These calculated values have been blurred a little, so none is exact.

Evaluating the highest transition-state energy among solute hops for Al migration by the vacancy mechanism in NiSi (Pnma, orthorhombic, on Ni's site, paired with a vacancy of Ni) with approximate r²SCAN gives 1.17 eV.
For the Te–vacancy pair moving on the As sublattice in AlAs (F-43m, cubic, zinc-blende, +2 charge state) (remark: The guest and the vacancy have formal charges of one sign, so they may repel, and be kept together only by the definition), the approximate HSE06 highest transition-state energy among solute hops is 2.48 eV.
System: the Sn–vacancy pair moving on the Hf sublattice in HfO2 (Pca2_1, orthorhombic, polar orthorhombic, -4 charge state) (remark: The r2SCAN search in the smaller supercell gave a path whose top lies 0.5 eV above this path's highest saddle in that same cell; The r2SCAN search in 96 sites also met a path whose top is at only about 2.2 eV); functional: approximate HSE06; highest transition-state energy among solute hops: 2.01 eV.
In the case of F migration by the vacancy mechanism in SnO2 (P42/mnm, rutile, on O's site, paired with a vacancy of O, charge +3) (remark: The guest and the vacancy have formal charges of one sign, so they may repel, and be kept together only by the definition), the highest transition-state energy among solute hops from approximate HSE06 is about 1.05 eV.
If you need the highest transition-state energy among solute hops for the N–vacancy pair moving on the Si sublattice in SiC (F-43m, cubic, 3C, -1 charge state, unpaired electrons: 2), approximate HSE06 gives 6.34 eV.
We consider the Be–vacancy pair moving on the Ga sublattice in GaN (P6_3mc, hexagonal, wurtzite, -4 charge state) (remark: The guest and the vacancy have formal charges of one sign, so they may repel, and be kept together only by the definition), for which the approximate r²SCAN highest transition-state energy among solute hops is about 2.71 eV.
